Estimates, from a fitted model

# ML-estimated band gap [eV]; ML-estimated Debye temperature θ_D [kelvin]; ML-estimated atomic volume [Å³/atom]
K2Cu(SeO3)2 is 2.77 270 16.18
Sb2Se2.19S0.81 is 1.25 180 26.3
LiSn3P3 is 1.25 290 23.4
Ge0.7Te0.3I2 is 1.94 110 39.5
Mg0.2Mn0.8GeN2 is 2.80 550 12.09
InGaSe3 is 2.12 200 26.5
Rb2SnGeBr6 is 2.09 140 36.3
Ba2InSbO6 is 3.08 480 14.06
CsNb2Br3O13 is 3.51 250 16.93
CaNi(MoO4)2 is 2.48 390 13.01
MgGeAs1.9P0.1 is 1.52 300 24.2
Cs7AgHg3Bi6O16 is 2.56 160 22.1
Na6Sb5Se is 0.94 190 29.6
CsLaSe2 is 3.20 190 35.8
Rb6Mg18Sb5P15 is 1.28 290 25.5
Ge0.96Sn0.04S is 1.55 270 21.1
Al1.98V0.02O3 is 4.80 970 8.73
KSeI is 1.95 130 37.3
MgP2O6 is 8.50 620 11.58
Al1.96Mo0.04O3 [C2/m, #12] is 4.65 930 9.15
SrTiF5 [C2/c, #15] is 3.42 370 15.00
ZnCu2SnSe1.89S2.11 is 1.29 270 21.4
NdAgZnN2 is 1.41 350 14.57
Pd0.05Pt0.95O is 0.96 270 12.33
K5Cd2Te4AsSe2 is 1.78 150 34.5
KScTe1.6O0.4 is 1.58 200 28.7
CsCdH3 is 3.84 180 19.37
Rb1.88K0.12NaMoF6 is 4.65 310 16.14
ErAs0.97Ga0.03O3 is 3.84 340 13.99
RbCoAsO4 is 3.22 310 16.11
Cs3Bi0.9Sb1.1Br9 is 2.39 130 38.5
In0.96Ga0.04N is 0.99 390 15.20